Surrogate-model predictions

Q: What does ML-predicted HSE06 give for a Cd_Ge substitution paired with a Sb_Ge substitution in rutile GeO2 (remark: shallow levels aren't counted)?
A: The +1/0 level below the conduction band minimum is 3.27 eV.

Q: What does surrogate r2SCAN give for I migration by the vacancy mechanism in Si3N4 (space group P63/m) (β-phase, on N's site, paired with a vacancy of N, charge -1)?
A: The diffusion barrier is 5.09 eV.

Q: What does ML-estimated HSE06 give for a complex of an iron atom occupying a hafnium site and iron at a hafnium site in monoclinic HfO2 (remark: shallow levels aren't counted)?
A: The transition level for -2/-3 relative to the VBM is 3.69 eV.

Task: estimate the estimated HSE06 result for the Al_Hf-Li_Zr pair in HfZrO4 (space group Pc) (an ordered alloy).
Answer: Fermi-level-dependent binding energy at the conduction band's bottom -0.11 eV

Q: What does surrogate HSE06 give for K on Ga's site next to Se on As's site in cubic GaAs?
A: The fixed-charge binding energy for K_Ga(-1) + Se_As(+1) → K_Ga–Se_As(0) is 0.87 eV.

Q: What does estimated HSE06 give for a single Na atom replacing Si paired with the Mg_Si substitutional defect at nearest-neighbour distance in α-quartz SiO2 (space group P3221)?
A: The binding energy of the complex formed via Mg_Si(0) + Na_Si(0) → Mg_Si–Na_Si(0) is 4.11 eV.

Task: estimate the ML-predicted HSE06 result for Cl substituting for O next to an In_Zr substitution in monoclinic ZrO2 (space group P21/c).
Answer: complex binding energy for total charge -2 0.9 eV

Task: estimate the surrogate HSE06 result for a complex of one N atom in an interstitial position and Mg at a site normally held by Ga at nearest-neighbour separation in beta-Ga2O3 (space group C2/m).
Answer: reaction energy gain for Mg_Ga(-1) + N_i(+2) → Mg_Ga–N_i(+1) 1.27 eV

Q: What does surrogate HSE06 give for Ga on C's site next to interstitial Li in 3C-SiC?
A: The binding energy for all-neutral constituents is 2.04 eV.

Task: estimate the surrogate HSE06 result for the La_Al-O_Al complex in α-Al2O3 (remark: shallow levels aren't counted).
Answer: ε(-1/-2) above the valence band maximum 4.92 eV

Q: What does ML-predicted HSE06 give for Na on In's site next to interstitial H in c-In2O3 (remark: shallow levels aren't counted)?
A: The +1/0 level relative to the VBM is 0.53 eV.

Task: estimate the ML-HSE06 result for a nearest-neighbor pair of Bi in place of one Si atom and an Al_Si substitution in silicon.
Answer: binding energy with the Fermi level at the conduction band's bottom 0.64 eV

Task: estimate the surrogate HSE06 result for the nearest-neighbour pair of one Al atom in place of a host C atom and an extra Fe atom between lattice sites in diamond (remark: shallow levels aren't counted).
Answer: thermodynamic +1/0 level above the valence band 2.08 eV

Task: estimate the surrogate HSE06 result for an interstitial Cu atom and the Hf_La substitutional defect side by side in hexagonal La2O3 (remark: shallow levels aren't counted).
Answer: transition level below conduction band (+2/0) 0.93 eV

Q: What does ML-estimated HSE06 give for Lu on Zn's site next to interstitial C in wurtzite ZnO (remark: shallow levels aren't counted)?
A: The +3/+2 level relative to the VBM is 0.41 eV.

Task: estimate the ML-predicted HSE06 result for the Sr_Sc-Cr_i pair in cubic Sc2O3 (remark: shallow levels aren't counted).
Answer: +3/+2 charge-state transition energy above the VBM 0.11 eV

Q: What does ML-predicted HSE06 give for the Al-on-Ga substitution with one Cl atom in place of a host N atom as its nearest neighbour in wurtzite GaN (remark: shallow levels aren't counted)?
A: The +2/0 level below the conduction band minimum is 0.23 eV.

Q: What does ML-estimated HSE06 give for phosphorus substituting for oxygen paired with a fluorine atom at an interstitial site in wurtzite BeO (remark: shallow levels aren't counted)?
A: The position of the +2/+1 level above the VBM is 2.27 eV.

Q: What does ML-HSE06 give for interstitial S diffusion in SiGe (space group F-43m) (ordered zinc-blende, charge +2)?
A: The energy barrier for diffusion (excluding formation) is 1.57 eV.

Q: What does ML-HSE06 give for the Hf_Al substitutional defect as a nearest neighbour of a single C atom replacing Al in 2H-AlN?
A: The energy lowering upon pairing, C_Al(-1) + Hf_Al(+1) → C_Al–Hf_Al(0) is 1.74 eV.

Q: What does estimated HSE06 give for diffusion of interstitial vanadium in InP (indium(III) phosphide) (q=+1)?
A: The migration barrier is 1.01 eV.

Task: estimate the surrogate HSE06 result for a Na_Sn substitution paired with an iron interstitial in rutile SnO2.
Answer: stabilization energy of the pair in Na_Sn(-1) + Fe_i(+2) → Na_Sn–Fe_i(+1) 3.72 eV

Q: What does surrogate HSE06 give for Co in interstitial configuration carrying total charge +3 in SnO (tetragonal)?
A: The migration barrier is 0.96 eV.

Q: What does ML-estimated HSE06 give for a Sn_B substitution paired with Y in place of one B atom in cubic BN?
A: The defect-pair binding energy for Sn_B(-1) + Y_B(0) → Sn_B–Y_B(-1) is 0.66 eV.